Properties predicted by machine learning.

At the ML-G0W0 with spin-orbit coupling level, Ga(SH)S (Pca21) shows an estimated band gap of 4.40 eV. According to ML-DFT-HSE06, Al2Ge2S7 (C2/c, monoclinic) has an estimated band gap of 3.17 eV. At the ML-DFT-HSE06 level, BiCuZrS4 (Pmm2, orthorhombic) shows an estimated band gap of 1.31 eV. According to ML-G0W0 with spin-orbit coupling, MgAl2Se4 (Pc, monoclinic) has an estimated band gap of 4.18 eV. According to ML-DFT-HSE06, Cs9GaO4 (I4/mcm, tetragonal) has an estimated band gap of 0.00 eV. At the ML-DFT-HSE06 level, SbGeKH3I3 (Cc) shows an estimated band gap of 1.90 eV. According to ML-G0W0 with spin-orbit coupling, Li3CeSb2 (P-3m1, trigonal) has an estimated band gap of 0.48 eV. At the ML-DD-RSH-CAM with spin-orbit coupling level, Ga2Si5O13 (P-1) shows an estimated band gap of 8.87 eV. At the ML-DFT-HSE06 level, TeCrO6 (I212121, orthorhombic) shows an estimated band gap of 3.40 eV. According to ML-DFT-HSE06, BaCu2Sn (R3m, rhombohedral) has an estimated band gap of 0.00 eV. At the ML-DFT-HSE06 level, CaYIr (F-43m, cubic) shows an estimated band gap of 0.00 eV. At the ML-DFT-HSE06 level, W9TeS30 (Pmma) shows an estimated band gap of 1.03 eV. At the ML-DFT-HSE06 level, Rh2MgS3 (P-3m1) shows an estimated band gap of 0.37 eV. According to ML-DFT-HSE06, CaGdF5 (C2/c, monoclinic) has an estimated band gap of 9.27 eV. At the ML-DD-r2SCANH level, LuAl3B3O9 (R3m, rhombohedral) shows an estimated band gap of 4.58 eV. According to ML-DFT-HSE06, CsK2HgCl5 (Immm) has an estimated band gap of 3.21 eV. At the ML-DD-r2SCANH with spin-orbit coupling level, Al2SiO5 (Cmcm) shows an estimated band gap of 9.50 eV. At the ML-DFT-HSE06 level, SrNiOTe (Pnma, orthorhombic) shows an estimated band gap of 1.73 eV. According to ML-DFT-HSE06, AcGeMoO6 (P312, trigonal) has an estimated band gap of 2.04 eV. According to ML-DFT-HSE06, Be3GeS5 (P1, triclinic) has an estimated band gap of 3.10 eV. According to ML-DFT-HSE06, RaSrZn4N4 (P21/c, monoclinic) has an estimated band gap of 1.60 eV. At the ML-DFT-HSE06 level, TlInSiS4 (Pnma, orthorhombic) shows an estimated band gap of 2.95 eV. According to ML-DFT-HSE06, Zn2SnO4 (Pbam) has an estimated band gap of 3.00 eV. At the ML-DFT-HSE06 level, Cs2Mn2Sn (I-42d, tetragonal) shows an estimated band gap of 1.01 eV. At the ML-DFT-HSE06 level, Hf2N2Te (Cmc21, orthorhombic) shows an estimated band gap of 1.61 eV. At the ML-DFT-HSE06 level, CsNaGe2C3 (P1, triclinic) shows an estimated band gap of 1.40 eV. According to ML-DFT-HSE06, Sr6Hf3O10(O2)2 (C2/c, monoclinic) has an estimated band gap of 5.25 eV. At the ML-DFT-HSE06 level, Sr2Si4H6Se3O19 (Pmc21, orthorhombic) shows an estimated band gap of 6.15 eV. According to ML-DFT-HSE06, Sc6Te3S2 (C2/m, monoclinic) has an estimated band gap of 0.00 eV. According to ML-DFT-HSE06, FeAl2O3Br2 (P-1, triclinic) has an estimated band gap of 3.66 eV. According to ML-DFT-HSE06, Cs3Mg2ZnSb3 (I4/mcm, tetragonal) has an estimated band gap of 1.28 eV. At the ML-DFT-HSE06 level, Cu3VNbO8 (P1, triclinic) shows an estimated band gap of 3.28 eV.